Surrogate-model predictions

Crystal & Method & Remark & Result \\
\hline
Co2Al9(001) [P21/c]/PtIn2(110) [Fm-3m] interface & ML-predicted r²SCAN+rVV10 & - & separation work 2.26 J/m2 \\
Pm-3m PrMg(100) on P4/mmm MnPt(101) & ML-predicted r²SCAN+rVV10 & - & separation work 2.81 J/m2 \\
Cu(100) [Fm-3m]/Au(111) [Fm-3m] interface & ML-predicted r²SCAN+rVV10 & - & separation work 3.04 J/m2 \\
Cmcm CaAg(111) on Pm-3m LaPb3(110) & ML-predicted r²SCAN+rVV10 & - & separation work 1.33 J/m2 \\
WC(10-10) [P-6m2]/Ag(111) [Fm-3m] interface & ML-predicted r²SCAN+rVV10 & - & separation work 2.35 J/m2 \\
Pm-3m BaNbO3(100) on P-6m2 TaN(10-10) & ML-predicted r²SCAN+rVV10 & - & separation work 2.28 J/m2 \\
I-42d AgAlS2(101) on Fd-3m Ge(100) & ML-predicted r²SCAN+rVV10 & - & separation work 0.89 J/m2 \\
Pnnm Zr2Se(100) on P21/m HfTe3(001) & ML-predicted r²SCAN+rVV10 & - & separation work 1.07 J/m2 \\
LaP(100) [Fm-3m]/Ga2O3(100) [C2/m] interface & ML-predicted r²SCAN+rVV10 & - & separation work 0.64 J/m2 \\
InF3(01-12) [R-3c]/ThO2(110) [Fm-3m] interface & ML-predicted r²SCAN+rVV10 & - & separation work 0.85 J/m2 \\
ZrSi2(010) [Cmcm]/NaMgF3(010) [Pnma] interface & ML-predicted r²SCAN+rVV10 & this method failed a lab check: work of separation & separation work 1.43 J/m2 \\
Ca3SiO(001) [Pnma]/MgBr2(0001) [P-3m1] interface & ML-predicted r²SCAN+rVV10 & - & separation work 0.4 J/m2 \\
F-43m CdTe(100) on I-43m Ca4Al6O13(100) & ML-predicted r²SCAN+rVV10 & - & separation work 0.68 J/m2 \\
P21/m HfSe3(10-1) on I-42d SiO2(110) & ML-predicted r²SCAN+rVV10 & - & separation work 0.84 J/m2 \\
Cu(111) on TiSi2(010) (C49 structure) & ML-predicted r²SCAN+rVV10 & this method has passed no lab check, and failed one on pairs that react & ideal work of separation (W_sep) 3.13 J/m2 \\
I4/mmm In(110) on Pmc21 AlInN2(110) [wurtzite (10-10)] & ML-predicted r²SCAN+rVV10 & this method failed a lab check: work of separation & separation work 1.39 J/m2 \\